# A fitted model's guesses for possibly hypothetical materials

- monoclinic Cs2UW3O12 [P2/m]: ML-r2SCAN+U G 57 GPa
- (0001) trigonal Ac2TeS2 surface [P-3m1]: ML-r2SCAN+rVV10 ionization potential 5.82 eV
- (010) orthorhombic Ru2B surface [Fddd]: ML-r2SCAN meta-GGA work function Φ 4.77 eV
- Pm-3m TmMg(110) on P42/mnm TiO2(101): ML-r2SCAN+rVV10 with HSE06 band edges (remark: this method failed a lab check; 4f levels left out) electron injection barrier 0.43 eV
- tetragonal MgCdZn2Te4 [I-42m], Li-for-Cd substitution (LiCd): ML-r2SCAN+rVV10 with HSE06 band edges (remark: further charges may be stable) E(-1/0) - E_VBM 0.11 eV
- crystalline W3Ir/a-HfO2 stack, with 2 O/nm² at the interface: ML-r2SCAN meta-GGA (remark: a learned potential made the glass) unrelaxed work of adhesion 3.08 J m-2
- Li3CeSc2AlGa3Te10 [P-1]: ML-r2SCAN+rVV10 estimated energy band gap 0.39 eV
- monoclinic CdTiNb2O8 [C2/c]: ML-r2SCAN meta-GGA compression modulus 156 GPa
- orthorhombic Ti9In2B8Pt4 [Imma]: ML-r2SCAN meta-GGA estimated energy band gap 0.00 eV
- a-Si0.73Mg0.27Ox: ML-r2SCAN meta-GGA (remark: a learned potential made the glass) estimated Eg (with band tails) 4.43 eV
- 1L PbI2/Ag (110) interface: ML-r2SCAN+rVV10 rigid work of separation 0.43 J m-2
- Fe (110) on top of ScPO4 (100): ML-r2SCAN+rVV10 with HSE06 band edges electron injection barrier 2.08 eV
- rhombohedral Li7NbO6 [R3]: ML-r2SCAN meta-GGA electron effective mass m* 3.9 m₀
- orthorhombic BaAl26In8SbP33 [Amm2], at 300 K: ML-r2SCAN meta-GGA isotope-pure lattice thermal conductivity (LTC) 8.5 W/m·K
- 1L PtTe2/Au (100) interface: ML-r2SCAN+rVV10 with HSE06 band edges (remark: this method failed a lab check) electron injection barrier 0.79 eV
- orthorhombic Cr2Rh3Zn [Pmmm], neutral Cr vacancy (VCr), Cr-rich: ML-r2SCAN meta-GGA E_f 2.03 eV
- rhombohedral Sr3AgZrO6 [R-3c]: ML-r2SCAN meta-GGA G 46.8 GPa
- (110) orthorhombic Sr5Au2Ge2 surface [Cmce]: ML-r2SCAN meta-GGA surface energy γ 0.62 J m-2
- YCoSi2 [Cmcm]: ML-r2SCAN meta-GGA resistivity ρ at 300 K 23.5 micro-ohm cm
- monoclinic BeYSe2Br [C2/m], at 300 K: ML-r2SCAN+rVV10 isotope-pure lattice thermal conductivity (LTC) 2.06 W/m·K
- I4/mmm Cs2HgO2(001) on Fm-3m Al(111): ML-r2SCAN+rVV10 (remark: this method failed a lab check) ideal work of separation 0.27 J m-2
- monoclinic bismuth oxytelluride [C2/c], Te on the Bi site (TeBi), in the growth that favours it most: ML-r2SCAN+rVV10 with HSE06 band edges (remark: further charges may be stable) formation energy with the Fermi level at midgap 0.59 eV
- (10-14) rhombohedral CsGdS2 surface [R-3m]: ML-r2SCAN+rVV10 surface energy γ 0.47 J m-2
- Tl2TiN2 [P-1]: ML-r2SCAN+rVV10 hole effective mass 0.83 m₀